Surrogate-model predictions

Co2FeAl(110)/AlP(110) interface by estimated r2SCAN+rVV10 (remark: this method failed a lab check: work of separation) => work of separation 2.38 J m⁻²
SrRuO3(100)/CoSi(110) interface by estimated r2SCAN+rVV10 => work of separation 2.24 J m⁻²
Fm-3m TiN(100) on Pm-3m LaSn3(110) by estimated r2SCAN+rVV10 => work of separation 0.96 J m⁻²
HfIr3(110)/trigonal Si3N4(10-10) interface by estimated r2SCAN+rVV10 (remark: this method failed a lab check: work of separation) => work of separation 3.44 J m⁻²
CuZn(110)/FeB-structured HfSi(111) interface by estimated r2SCAN+rVV10 (remark: this method has passed no lab check, and failed one on pairs that react) => work of separation 2.64 J m⁻²
Pm-3n W(100) on Pnma SrNbO3(010) by estimated r2SCAN+rVV10 => work of separation 3.14 J m⁻²
Gd3NbO7(111)/ZnCN2(110) interface by estimated r2SCAN+rVV10 => work of separation 1.4 J m⁻²
TlCl(100)/InI(010) interface by estimated r2SCAN+rVV10 => work of separation 0.24 J m⁻²
YPt3(111)/HfTe2(0001) interface by estimated r2SCAN+rVV10 => work of separation 1.23 J m⁻²
Fe4N(110)/RuSi(110) interface by estimated r2SCAN+rVV10 (remark: this method failed a lab check: work of separation) => work of separation 4.18 J m⁻²
P4/mmm PdHg(101) on P6/mmm La10Si8O3(10-10) by estimated r2SCAN+rVV10 => work of separation 2.14 J m⁻²
La(001)/orthorhombic perovskite-structured NaTaO3(010) interface by estimated r2SCAN+rVV10 (remark: this method failed a lab check: a work of adhesion's change between two substrates) => work of separation 1.17 J m⁻²